Ga₀.₂₅Al₀.₇₅N/In₀.₀₆₂₅Al₀.₂₅Ga₀.₆₈₇₅N heterojunction, strained to AlN (0001); ML-HSE06 + spin-orbit coupling (remark: this method failed a lab check); valence band offset (Al₀.₇₅Ga₀.₂₅N relative to In₀.₀₆₂₅Al₀.₂₅Ga₀.₆₈₇₅N): -0.64 eV
In4AsP3 (Amm2), S on P's site, in the growth that favours it most; ML-r2SCAN+rVV10 with HSE06 band edges (remark: further charges may be stable); midgap formation energy: -0.07 eV
Al₀.₇₅In₀.₂₅As/AlSb₀.₃₁₂₅As₀.₆₈₇₅ heterojunction, strained to AlAs (110); ML-HSE06 + spin-orbit coupling (remark: this method failed a lab check); conduction band offset (AlAs₀.₆₈₇₅Sb₀.₃₁₂₅ relative to In₀.₂₅Al₀.₇₅As): -0.15 eV
RhPd14Zn (Amm2); ML-DFT (r2SCAN); bare plasma frequency ωpl: 4.31 eV
ZnO (10-10) with a ScAu overlayer; ML-r2SCAN with HSE06 band edges (remark: this method failed a lab check); Schottky barrier to the conduction band: -0.30 eV
Mo₂N (P-31m), nitrogen vacancy (V(N)) diffusion, path: the easiest; ML-r2SCAN on a learned potential's paths; activation energy for migration: 2.15 eV
GaP (P6₃mc), substitutional nitrogen on the phosphorus site; ML-hybrid DFT (HSE06) (remark: further charges may be stable); (0/-) thermodynamic transition level above the valence band edge: 2.09 eV
bilayer NiC2N2Se2; ML-r2SCAN+rVV10 (remark: this method failed a lab check); work of separation W_sep: 0.231 J m⁻²
W₃Al₁₈Ta₆Sc₃O₃₁ (P2₁/m); ML-DFT (r2SCAN); intrinsic resistivity at 300 K: 53 uOhm cm
melt-quenched amorphous Ta₂O₅–TiO₂–SrO (37.9 mol% Ta₂O₅, 45.5 mol% TiO₂, 16.6 mol% SrO); ML-r2SCAN with HSE06's shift (remark: a learned potential made the glass; this method failed a lab check); estimated Tauc optical gap: 4.34 eV
Ca3Cr on amorphous HfO2 with 2 O/nm² between them; ML-DFT (r2SCAN) (remark: a learned potential made the glass; this method failed a lab check); effective gate work function φm,eff: 3.31 eV
In₀.₃₇₅Ga₀.₆₂₅As₀.₈₁₂₅Sb₀.₁₈₇₅/Ga₀.₁₂₅Al₀.₈₇₅Sb heterojunction, strained to InAs (110); ML-HSE06 + spin-orbit coupling (remark: this method failed a lab check); valence band offset (In₀.₃₇₅Ga₀.₆₂₅As₀.₈₁₂₅Sb₀.₁₈₇₅ relative to Al₀.₈₇₅Ga₀.₁₂₅Sb): 0.00 eV
CrPoI(02-21) slab (P-3m1); ML-r2SCAN+rVV10; specific surface energy: 0.37 J m⁻²
Ni2GeO4 (Fd-3m), (100) surface; ML-r2SCAN+U+rVV10; E_vac − E_VBM: 6.99 eV
Ag₀.₅K₀.₅NbO₃/KSb₀.₅Ta₀.₅O₃ heterojunction, strained to Ba₀.₅Sr₀.₅ZrO₃ (001); an ML model of a dielectric-dependent hybrid + spin-orbit coupling (remark: this method failed a lab check); conduction band offset (KTa₀.₅Sb₀.₅O₃ relative to K₀.₅Ag₀.₅NbO₃): 1.06 eV
Na₂Se₂N₈·2H₂O (P-1); ML-r2SCAN and r2SCAN+rVV10; ε_inf: 2.90